{"formula": "Cs2 Li1 Nb1 Se4", "sg": "P-1, no. 2", "xc": "ML-r2SCAN+rVV10", "density [g/cm³]": 4.17}
{"formula": "Ca5AlGe2", "sg": "I4/mcm", "xc": "ML-r2SCAN meta-GGA", "net moment [μB/atom]": 0.005}
{"formula": "Mn13 Si3", "sg": "Pm-3m, no. 221", "xc": "ML-r2SCAN meta-GGA", "size of the spin polarisation at Fermi level [%]": 18.8}
{"formula": "Al2 O9 Y4", "sg": "C2/m, no. 12", "xc": "ML-HSE06 hybrid DFT", "volume [Å³/atom]": 13.5}
{"formula": "Cl8 Co1 Li6", "sg": "Fm-3m, no. 225", "xc": "ML-r2SCAN+U", "Curie Weiss temperature [K]": -3}
{"formula": "F3 Na1 Zn1", "sg": "Cmcm, no. 63", "case": "for T = 300 K", "xc": "ML-r2SCAN meta-GGA", "isochoric heat capacity [MJ/(m³ K)]": 3.14}
{"formula": "Fe1 Mn5 S8", "sg": "F-43m, no. 216", "xc": "ML-r2SCAN meta-GGA", "reflectance (dip in reflectance) [%]": 26.5}
{"formula": "Cu1 Li2 Na1 O2", "sg": "Pnnm, no. 58", "xc": "ML-r2SCAN shifted to the HSE06 gap + SOC", "refractive index at long wavelengths": 1.84}
{"formula": "Ca1 Co3 O14 Ta4", "sg": "P2_1/c, no. 14", "case": "for T = 300 K", "xc": "ML-r2SCAN+U", "frequency below which heat is carried (90%) [cm-1]": 198}
{"formula": "Ge1 La1 Si1 Y1", "sg": "I4_1/amd, no. 141", "xc": "ML-r2SCAN meta-GGA", "reflectance (450 nm) [%]": 44.0}
{"formula": "RhPSe3", "sg": "R-3", "xc": "ML-r2SCAN+rVV10", "predicted gap slope with log volume [eV]": 2.22}
{"formula": "V3Rh/Si(100), with Li segregation", "xc": "ML-r2SCAN with HSE06 band edges", "remark": "this method failed a lab check", "hole barrier [eV]": 0.65}
{"formula": "Au5 In1 La10 Ni1 Si4", "sg": "P-4m2, no. 115", "xc": "ML-r2SCAN meta-GGA", "elastic constant (C13) [GPa]": 52}
{"formula": "Bi2 Ca1 O6 Pd1", "sg": "R3, no. 146", "xc": "ML-r2SCAN meta-GGA", "elastic constant (C13) [GPa]": 68}
{"formula": "Au1 Ca1 Cu3", "sg": "Imma, no. 74", "xc": "ML-r2SCAN meta-GGA", "reflectance (633 nm) [%]": 63.5}
{"formula": "Ge1 Mg2 Mn1 S4", "sg": "Pmn2_1, no. 31", "case": "for T = 300 K", "xc": "ML-r2SCAN meta-GGA", "tunnelling percent of conductivity": 2.5}